Learned estimates of DFT results (not simulated directly):

According to ML-r2SCAN, Ba6OPtSc2 [Fm-3m] has a ρλ of 36.6 ×10⁻¹⁶ Ω m². According to ML-r2SCAN, LiTe [Pmmn] has a ρλ of 28.4 ×10⁻¹⁶ Ω m². According to ML-r2SCAN, Al5Pt3Si [R-3] has a ρλ of 12.9 ×10⁻¹⁶ Ω m². According to ML-r2SCAN, SbAsPtAu [Pmc21] has a ρλ of 14.8 ×10⁻¹⁶ Ω m². At the ML-r2SCAN level, Au4Ga5Pd [Imm2] shows a ρλ of 13.6 ×10⁻¹⁶ Ω m². At the ML-r2SCAN level, Ca2CuPdY4 [Amm2] shows a ρλ of 31.5 ×10⁻¹⁶ Ω m². At the ML-r2SCAN level, Cu2OsSc3 [P-3m1] shows a ρλ of 12.8 ×10⁻¹⁶ Ω m². According to ML-r2SCAN, Ni3CuAl2 [Cmmm] has a ρλ of 11.1 ×10⁻¹⁶ Ω m². According to ML-r2SCAN, BiMg6Zn [Amm2] has a ρλ of 16.8 ×10⁻¹⁶ Ω m². At the ML-r2SCAN level, La2CoCa [P21/m] shows a ρλ of 30.0 ×10⁻¹⁶ Ω m². According to ML-r2SCAN, BaMoIrP2 [I-4m2] has a ρλ of 21.4 ×10⁻¹⁶ Ω m². At the ML-r²SCAN+rVV10 level, CoFeLiTe3 [P2_1/m] shows a ρλ of 58.1 ×10⁻¹⁶ Ω m². At the ML-r2SCAN level, CrFe2Ru2Ti2 [P-3m1] shows a ρλ of 21.1 ×10⁻¹⁶ Ω m². According to ML-r2SCAN, Bi4CuPt3Zr2 [P-4m2] has a ρλ of 28.1 ×10⁻¹⁶ Ω m². According to ML-r2SCAN, YSc20Se19 [P4/m] has a ρλ of 15.4 ×10⁻¹⁶ Ω m². At the ML-r2SCAN level, Al8Rh [I4/mmm] shows a ρλ of 8.9 ×10⁻¹⁶ Ω m². According to ML-r2SCAN, Y4TiC5 [I4/mmm] has a ρλ of 23.7 ×10⁻¹⁶ Ω m². At the ML-r2SCAN level, Ca4NiPt3RhZn3 [Amm2] shows a ρλ of 21.5 ×10⁻¹⁶ Ω m². At the ML-r2SCAN level, Pd2Pt4Sn3Y [P-4m2] shows a ρλ of 16.5 ×10⁻¹⁶ Ω m². According to ML-r2SCAN, Hf2Pd5Pt5 [C2/m] has a ρλ of 15.9 ×10⁻¹⁶ Ω m². According to ML-r2SCAN, Ba3Pd2Zn2 [Immm] has a ρλ of 23.5 ×10⁻¹⁶ Ω m². At the ML-r2SCAN level, AlCa4Co2FeGa15 [P-43m] shows a ρλ of 25.5 ×10⁻¹⁶ Ω m². According to ML-r2SCAN, Pd2SbTe [I4_1/amd] has a ρλ of 14.0 ×10⁻¹⁶ Ω m². At the ML-r2SCAN level, Pt4Pd3 [P6/mmm] shows a ρλ of 5.67 ×10⁻¹⁶ Ω m².